At the ML-DFT-r2SCAN level, Nb2Pt3 (I4/mmm) shows a plasma frequency of 5.59 eV. At the ML-DFT-r2SCAN level, UCo2Ga (P63/mmc) shows a plasma frequency of 2.85 eV. According to ML-DFT-r2SCAN, NbCo7 (P4/mmm) has a plasma frequency of 3.73 eV. According to ML-DFT-r2SCAN, La2IrPd3Ge4 (P4mm) has a plasma frequency of 4.31 eV. At the ML-DFT-r2SCAN level, Co3Rh3O8 (Pbam) shows a plasma frequency of 1.27 eV. According to ML-DFT-r2SCAN, MgIrPtIn (F-43m) has a plasma frequency of 5.68 eV. According to ML-DFT-r2SCAN, NaTi3C2S2 (R-3m) has a plasma frequency of 2.95 eV. According to ML-DFT-r2SCAN, Y6PtZn5 (Immm) has a plasma frequency of 3.32 eV. At the ML-r²SCAN+rVV10 level, Ba3Rh2Au4 (C2/m) shows a plasma frequency of 2.50 eV. According to ML-DFT-r2SCAN, Hf6Ge3Sb2N (Im-3) has a plasma frequency of 2.51 eV. According to ML-DFT-r2SCAN, SrPd6Ga4 (P-6m2) has a plasma frequency of 3.92 eV. At the ML-DFT-r2SCAN level, Ca2YAl3Ge2Ru (R3m) shows a plasma frequency of 2.85 eV. According to ML-DFT-r2SCAN, Zn5In5Ag4Pt6 (F-43m) has a plasma frequency of 5.52 eV. According to ML-DFT-r2SCAN, Cs2KCu2F7 (I4/mmm) has a plasma frequency of 1.34 eV. According to ML-DFT-r2SCAN, CrPtZn2 (P21/m) has a plasma frequency of 3.58 eV. According to ML-r²SCAN, from the Fermi surface, Ta16Zn3GeC7N10 (P63/mmc) has a mean plasma frequency of 2.71 eV.